Machine-learning estimates for materials that may not exist.

When hexagonal GaN(112̄0)/AgCl(100) is calculated with ML-r2SCAN+rVV10 with HSE06 band edges, the valence offset (film less substrate) is 0.28 eV.
We ran ML-r2SCAN+U on Ba₃CrSn₂O₉ (space group C2/m, No. 12) and found that its bulk modulus is 165 GPa.